Within ML-r²SCAN+rVV10, 1L MoS2/CoSi2(110) is found to have a Wad (unrelaxed) of 0.66 J/m^2.
Within ML-r²SCAN+rVV10, 1L GaTe/Ag(111) is found to have a Wad (unrelaxed) of 0.62 J/m^2.